Estimated by a model fitted to DFT

At the ML-estimated r2SCAN+rVV10 level, an Au (110)/TlI (111) stack (remark: this method failed a lab check: work of separation) shows an interfacial work of separation of 0.79 J/m^2. At the ML-estimated r2SCAN+rVV10 level, P6/mmm TaB2(10-12) on F-43m BeSe(110) (remark: this method failed a lab check: work of separation) shows an interfacial work of separation of 1.24 J/m^2. According to ML-estimated r2SCAN+rVV10, a NiB (010)/SrSnO$_3$ (010) stack (remark: this method failed a lab check: work of separation) has an interfacial work of separation of 1.67 J/m^2. At the ML-estimated r2SCAN+rVV10 level, an YAg (100)/La$_3$TaO$_7$ (001) stack (remark: this method failed a lab check: work of separation) shows an interfacial work of separation of 2.08 J/m^2. At the ML-estimated r2SCAN+rVV10 level, I4/mcm Hf2Si(001) on Fm-3m NbC(100) shows an interfacial work of separation of 3.95 J/m^2. According to ML-estimated r2SCAN+rVV10, a Sr$_2$ZnN$_2$ (001)/BaZrO$_3$ (100) stack has an interfacial work of separation of 1.12 J/m^2. At the ML-estimated r2SCAN+rVV10 level, a FePt (001)/GaAs (100) stack (remark: this method failed a lab check: work of separation) shows an interfacial work of separation of 3.39 J/m^2. At the ML-estimated r2SCAN+rVV10 level, P42/mnm GeO2(100) on I4/mcm Ba3TiS5(001) shows an interfacial work of separation of 0.91 J/m^2. According to ML-estimated r2SCAN+rVV10, a tetragonal YSi$_2$ (103)/cubic TaN (100) stack has an interfacial work of separation of 1.76 J/m^2. At the ML-estimated r2SCAN+rVV10 level, a BaAg$_5$ (0001)/ThSe (100) stack shows an interfacial work of separation of 1.13 J/m^2. At the ML-estimated r2SCAN+rVV10 level, a CoSi (110)/Th (111) stack shows an interfacial work of separation of 3.38 J/m^2. At the ML-estimated r2SCAN+rVV10 level, Pmc21 ScAlN2(010) [wurtzite (10-10)] on P4mm BaTiO3(110) shows an interfacial work of separation of 1.69 J/m^2. According to ML-estimated r2SCAN+rVV10, a VB$_2$ (10-12)/InBr (010) stack (remark: this method failed a lab check: work of separation) has an interfacial work of separation of 1.48 J/m^2. At the ML-estimated r2SCAN+rVV10 level, Pm-3m LuPd(110) on F-43m BAs(110) (remark: this method failed a lab check: work of separation) shows an interfacial work of separation of 2.43 J/m^2. According to ML-estimated r2SCAN+rVV10, P-6m2 MoP(10-10) on Fm-3m Rh2P(110) has an interfacial work of separation of 2.78 J/m^2. According to ML-estimated r2SCAN+rVV10, a RbTmS$_2$ (0001)/Ca$_3$SiO (110) stack has an interfacial work of separation of 0.4 J/m^2. At the ML-estimated r2SCAN+rVV10 level, a ZrS (001)/GeSe (001) stack (remark: this method failed a lab check: work of separation) shows an interfacial work of separation of 0.46 J/m^2. According to ML-estimated r2SCAN+rVV10, a TiH$_2$ (101)/Ta$_2$C (10-10) stack has an interfacial work of separation of 4.68 J/m^2. At the ML-estimated r2SCAN+rVV10 level, P-6m2 WC(11-20) on Pm-3m LaPd3(111) shows an interfacial work of separation of 3.57 J/m^2. At the ML-estimated r2SCAN+rVV10 level, I4/m Ti5Te4(100) on Pnma Co2Si(100) shows an interfacial work of separation of 2.74 J/m^2. According to ML-estimated r2SCAN+rVV10, Fm-3m Ag(111) on I4/mmm Ba2SnO4(001) (remark: this method failed a lab check: work of separation) has an interfacial work of separation of 0.56 J/m^2. At the ML-estimated r2SCAN+rVV10 level, a GaBO$_3$ (10-14)/OsSi (100) stack shows an interfacial work of separation of 1.42 J/m^2. At the ML-estimated r2SCAN+rVV10 level, I4/mcm W5Si3(100) on Cmce KO(110) (remark: this method failed a lab check: work of separation) shows an interfacial work of separation of 2.59 J/m^2. At the ML-estimated r2SCAN+rVV10 level, Fm-3m Pt(111) on F-43m BeSe(111)A (remark: this method failed a lab check: work of separation) shows an interfacial work of separation of 1.59 J/m^2.